CoFeSi2O6 (P21/c), F on O's site by ML-r2SCAN with HSE06 band edges (remark: further charges may be stable) => E(0/1+) - E_VBM 2.54 eV
Ba5Bi3Sb5As2O25 (Cm) by ML-r2SCAN meta-GGA => conduction-band effective mass 0.75 m_e
LaSbTe3 (R3m, rhombohedral) by ML-r2SCAN and r2SCAN+rVV10 => low-frequency dielectric constant 48.3
tetragonal SmSF(001) deposited on tetragonal CuGaS2(101) by ML-r2SCAN+rVV10 (remark: this method failed a lab check) => work of separation 0.50 J/m^2
La4ZnIn (C2/m), (111) surface by ML-r2SCAN meta-GGA => γ_surf 0.81 J/m^2
Ni2SeO3F2 (Pnma, orthorhombic) by ML-r2SCAN+U => hole effective mass 6.2 m_e
AlNa4Si7ON11 (P31, trigonal) by ML-r2SCAN meta-GGA => hole effective mass 2.88 m_e
Ir2PtSe3 (iridium platinum selenide) (Cc, monoclinic) by ML-r2SCANh => high-frequency dielectric constant 17.0
Fm-3m ScB12(111) on Fm-3m Cu(111) by ML-r2SCAN+rVV10 (remark: this method failed a lab check) => work of separation 4.17 J/m^2
Pb(111)/single-layer PbI2 contact by ML-r2SCAN+rVV10 with HSE06 band edges (remark: this method failed a lab check) => Schottky barrier height for electrons -0.30 eV
beryllium sulfide (BeS) (F-43m, cubic), beryllium vacancy migration, ion charge: 2, path: the easiest by ML-r2SCAN on a learned potential's paths => E_mig 1.70 eV
intermetallic FeCuGa (P63/mmc, hexagonal) by ML-DFT (PBEsol) => heat of formation -0.04 eV per atom
boron carbide (B4C) (Cm, monoclinic), hydrogen interstitial defect by an ML model of the study of a defect (r2SCAN, against HSE06's band edges) (remark: further charges may be stable) => E_f(defect) at EF = (EV + EC)/2 for the most favorable chemical potentials 2.37 eV
Sr4ZnBa3 (Imm2) by ML-r2SCAN meta-GGA => unscreened plasma frequency 1.50 eV
2L-Fe3S4 by ML-r2SCAN+rVV10 (remark: this method failed a lab check) => work of separation 0.381 J/m^2
AuAl2(111)/single-layer SnS2 contact by ML-r2SCAN+rVV10 => unrelaxed work of adhesion 3.06 J/m^2